Estimates for ideal, clean interfaces

## Bi3Se4 (0001) [R-3m]/Mo (110) [Im-3m] junction
ML-estimated r²SCAN+rVV10 results
separation work: 2.55 J m-2

## YMg (100) [Pm-3m]/BaO2 (001) [I4/mmm] junction
ML-estimated r²SCAN+rVV10 results
remark: this method failed a lab check: work of separation
separation work: 7.61 J m-2